Surrogate-model predictions

ordered Hf0.5Zr0.5O2 [Pc], Be–W complex (BeZr–WHf), an ordered alloy by surrogate HSE06 (remark: shallow levels aren't counted) -> transition level ε(3-/4-) measured from the VBM 5.2 eV
silicon carbide [P63mc], Hf_{i} migration, 4H, q=+2 by ML-estimated r²SCAN -> migration barrier 2.42 eV
gallium nitride, C–Ca complex (CGa–CaGa) by ML-predicted HSE06 -> binding energy of the complex (Fermi energy at mid-gap, positive means attraction) 1.17 eV
monoclinic HfO2 [P21/c], N on O's site next to interstitial N by ML-estimated HSE06 (remark: shallow levels aren't counted) -> transition level ε(2-/4-) measured from the VBM 4 eV